Estimates, from a fitted model

Table. ML-estimated characteristic Debye temperature [K].
Au₂PtSb | 150
Sc₅Sr | 280
BiBr₄ | 110
Ga₄Ta₂Zr | 370
AlK₄SbO₆ | 370
Ba₀.₈₂Sr₀.₁₈Pb₃ | 130
Ce₂AuDy | 140
Mg₀.₈Zn₀.₂S | 380
Ga₀.₇₃Ni₀.₂₇Rh | 340
Pd2.92Au0.148Sn0.7456Ge0.1864 | 280
BaS₀.₂₅Se₀.₇₅ | 210
SnAgGd | 250
AlHf₆SiC₄ | 450
Sr₃Dy₂As₆Sn₆Sb₂ | 230
YRh3S4 | 340
IrGeS | 410